Machine-learned estimates follow: all values approximate what the named method would give, and none is a calculation or measurement. Some random noise has been added.

For reference, the ML-predicted HSE neutral-interstitial binding energy for interstitial Cr added to a vacancy whose nearest neighbours include one Sb in α-Ge is 2.9 eV.
System: the vacancy-centred SnCV cluster in silicon (Si); functional: ML-predicted HSE; cluster binding energy (isolated neutral vacancy and dopants minus the neutral cluster): 1.8 eV.
The ML-predicted HSE attachment energy (one extra neutral interstitial joining a neutral cluster, positive if bound) for the complex formed when a single Pt interstitial joins a complex of one vacancy and three Sb on adjoining lattice sites in α-Ge is 2.8 eV.
ML-predicted r²SCAN predicts the interfacial segregation energy for one Al atom in place of a host Ge atom where Pt3Si (cementite type) meets Ge(100) (remark: an idealized interface) to be -1.4 eV.
Within ML-predicted r2SCAN+rVV10, the film-substrate work of separation (including relaxation, with the impurity remaining on the surface where it is more stable) for the Sr(111)/Ta-terminated Ta2N(10-11) boundary decorated with an amount of F equivalent to 1 ML (remark: this method has passed no lab check, and failed one on pairs that react) comes to about 2.03 J m-2.
The ML-predicted HSE functional places the pair binding strength (energy by which the neutral pair lies below its separate neutral constituents) for an adsorbed N atom with the Na-on-W substitution as its nearest neighbour in WS2 monolayer at about 0.8 eV.
What does ML-predicted HSE give for the Eb (energy released on pairing) for neutral pair from neutral constituents of H at an interstitial site neighboring substitutional W on the Ga site in GaP? 1.3 eV.
The Eb (energy released on pairing) for neutral pair from neutral constituents obtained with ML-predicted HSE for an arsenic–tungsten defect pair (As_{Se}–W_{i}) in 2H-tungsten diselenide (No. 194) is 1.30 eV.
The ML-predicted r²SCAN segregation energy (best interface site versus semiconductor bulk, negative values favour pile-up) for a single C atom replacing Si where YIn3 meets Si(110) (remark: an idealized interface) is -0.73 eV.
For W on Si's site next to interstitial Fe in zinc-blende SiGe (F-43m, an ordered alloy), the ML-predicted HSE pair binding energy for neutral pair from neutral constituents (energy cost of separating the pair) is 2.43 eV.
System: Sr5Ge3 on SiGe(100) with Sb occupying one Si site at the interface (remark: an idealized interface); functional: ML-predicted r²SCAN; segregation energy (best interface site versus semiconductor bulk, negative values favour pile-up): -0.7 eV.
With ML-predicted r²SCAN, the bulk-to-interface transfer energy (dopant energy at the best interface site minus that in the semiconductor) for In substituting for Ge at the junction of HfN (rock salt) and Ge(110) (remark: an idealized interface) is -0.23 eV.
Modelling a complex of Si incorporated on the Ga sublattice and a Hf interstitial in cubic gallium monoarsenide with ML-predicted HSE, one finds that the binding energy (positive if they attract) (between neutral defects) is 0.26 eV.
Estimated binding energy (positive if they attract) (between neutral defects) for Au in an interstitial position next to a Pd dopant on a Ge site in zincblende GeSi (an ordered alloy) (ML-predicted HSE): about 2.26 eV.
Note on TaNi2Ga on Ge(100) with an extra Au atom between lattice sites at the interface (remark: an idealized interface): energy of segregation (dopant at the optimal interface site minus dopant in the semiconductor) with ML-predicted r²SCAN is about -1.6 eV.
Q: What is the ML-predicted r²SCAN impurity-modified work of separation for the Pt(001)/ZrSiO4(100) stack with 3.2e14 atoms/cm² of O between the layers (remark: not checked against measurements)? A: 0.5 J m-2.
